* ErFMoO4 in P21/c, monoclinic, Zr on the Er site: ML-r²SCAN with HSE06 band edges (remark: further charges may be stable; 4f levels left out) charge-state transition level (+/0) referenced to the VBM 4.0 eV
* ordered CdTe0.25Se0.5S0.25 in I-42m, tetragonal, vanadium on the Cd site: ML-DFT-HSE06 (remark: further charges may be stable) charge-state transition level (+/0) referenced to the VBM 1.1 eV
* InO3Sc in R-3, rhombohedral, Nb on the Sc site: ML-r²SCAN with HSE06 band edges (remark: further charges may be stable) charge-state transition level (+/0) referenced to the VBM 4.2 eV
* tin disulfide (SnS2) in P63mc, hexagonal, Ir on the Sn site: ML-DFT-HSE06 (remark: further charges may be stable) charge-state transition level (+/0) referenced to the VBM 0.7 eV
* ordered Mg0.5Cd0.5Te in P3m1, trigonal, Mn on the Mg site: ML-r²SCAN+rVV10 with HSE06 band edges (remark: further charges may be stable) charge-state transition level (+/0) referenced to the VBM 0.0 eV
* CuMgP in Pnma, orthorhombic, C on the P site: ML-DFT-HSE06 (remark: further charges may be stable) charge-state transition level (+/0) referenced to the VBM 0.0 eV
* In2Al3N5 in P21, Si on Al's site: ML-r²SCAN with HSE06 band edges (remark: further charges may be stable) charge-state transition level (+/0) referenced to the VBM 2.9 eV
* ordered Hg0.5Cd0.5S in Pna21, orthorhombic, interstitial H atom: ML-DFT-HSE06 (remark: further charges may be stable) charge-state transition level (+/0) referenced to the VBM 1.3 eV
* InSbSr2Te5 in Cmc21, orthorhombic, Sr vacancy: ML-r²SCAN with HSE06 band edges (remark: further charges may be stable) charge-state transition level (+/0) referenced to the VBM 0.1 eV
* NO3PSr2 in Pnma, orthorhombic, C on the O site: ML-r²SCAN with HSE06 band edges (remark: further charges may be stable) charge-state transition level (+/0) referenced to the VBM 1.9 eV
* AsIrPSi in P21, monoclinic, interstitial H atom: ML-DD-RSH-CAM (remark: further charges may be stable) charge-state transition level (+/0) referenced to the VBM 1.0 eV
* ruthenium ditelluride (RuTe2) in Pnnm, orthorhombic, I on the Te site: ML-r²SCAN with HSE06 band edges (remark: further charges may be stable) charge-state transition level (+/0) referenced to the VBM 0.7 eV
* AgAsO6Te in P-31c, trigonal, Sr on the Ag site: ML-DFT-HSE06 (remark: further charges may be stable) charge-state transition level (+/0) referenced to the VBM 2.1 eV
* Be2S3Sn in P-3m1, trigonal, S vacancy: ML-DFT-HSE06 (remark: further charges may be stable) charge-state transition level (+/0) referenced to the VBM 0.9 eV
* As8K2Te9Zn2 in P63, hexagonal, Te on the As site: ML-DFT-HSE06 (remark: further charges may be stable) charge-state transition level (+/0) referenced to the VBM 1.0 eV
* CuO2Y in P63/mmc, hexagonal, I on the O site: ML-r²SCAN with HSE06 band edges (remark: further charges may be stable) charge-state transition level (+/0) referenced to the VBM 2.6 eV
* CuP10 in P-1, triclinic, O on the P site: ML-DFT-HSE06 (remark: further charges may be stable) charge-state transition level (+/0) referenced to the VBM 0.9 eV
* titanium disulfide (TiS2) in P21/c, monoclinic, Al on the Ti site: ML-DFT-HSE06 (remark: further charges may be stable) charge-state transition level (+/0) referenced to the VBM 0.2 eV
* Al6MgO10Sr in P-3, trigonal, Ni on the Mg site: ML-DFT-HSE06 (remark: further charges may be stable) charge-state transition level (+/0) referenced to the VBM 0.3 eV
* Ba2CaMoO6 in I4/m, tetragonal, O vacancy: ML-DD-RSH-CAM (remark: further charges may be stable) charge-state transition level (+/0) referenced to the VBM 4.4 eV
* platinum(II) sulfide (PtS) in P42/m, tetragonal, interstitial H atom: ML-DFT-HSE06 (remark: further charges may be stable) charge-state transition level (+/0) referenced to the VBM 1.2 eV
* bismuth oxyselenide (Bi2O2Se) in C2/c, monoclinic, Sb on the Se site: ML-DD-RSH-CAM (remark: further charges may be stable) charge-state transition level (+/0) referenced to the VBM 0.9 eV
* Br2ILi2Na in Cmc21, orthorhombic, Br self-interstitial: ML-r²SCAN+rVV10 with HSE06 band edges (remark: further charges may be stable) charge-state transition level (+/0) referenced to the VBM 1.5 eV
* AgInSeS in Cc, F on Se's site: ML-DFT-HSE06 (remark: further charges may be stable) charge-state transition level (+/0) referenced to the VBM 1.2 eV